Machine-learning estimates, not calculations

According to ML-predicted HSE06, Ti on W's site next to interstitial vanadium (V, which isn't a vacancy) in 2H-WSe2 (P63/mmc) has an association energy (neutral pair from neutral constituents, energy cost of separating the pair) of 3.12 eV.

At the ML-estimated HSE06 level, the complex formed by substitutional Re on the Si site and substitutional Ga on the Si site in low quartz (silica) shows an association energy (Ga_Si′ + Re_Si^{•} → (Ga_Si-Re_Si)^{×}, energy cost of separating the pair) of 1.17 eV.

At the ML-estimated HSE06 level, the complex formed by substitutional Ba on the Hf site and substitutional Al on the Hf site in ferroelectric orthorhombic hafnium oxide shows an association energy (Al_Hf^{×} + Ba_Hf^{×} → (Al_Hf-Ba_Hf)^{×}, energy cost of separating the pair) of 1.67 eV.

At the ML-predicted HSE06 level, the complex formed by an interstitial N atom and substitutional Al on the Si site in 4H-silicon carbide shows an association energy (Al_Si′ + N_i^{•} → (Al_Si-N_i)^{×}, energy cost of separating the pair) of 1.03 eV.

According to ML-HSE06, the complex formed by substitutional Ge on the Al site and substitutional Cd on the Al site in alpha-alumina (R-3c, no. 167) (remark: shallow levels aren't counted) has a (+1/+2) CTL above the VBM of 0.12 eV.

At the ML-estimated r²SCAN level, migration of the Bi interstitial in ordered Hf0.5Zr0.5O2 (Pc, no. 7) (ordered ferroelectric, q=+5) shows a migration barrier of 2.61 eV.

At the ML-predicted r²SCAN level, vacancy-assisted diffusion of substitutional Ca on Ge sites in GeO2 (germanium dioxide) (P4_2/mnm, no. 136) (rutile, q=-6) shows a migration barrier of 2.46 eV.

According to ML-HSE06, Mo on Ga's site next to W on Ga's site in zinc-blende GaP (F-43m) (remark: shallow levels aren't counted) has a (0/+1) CTL above the VBM of 1.17 eV.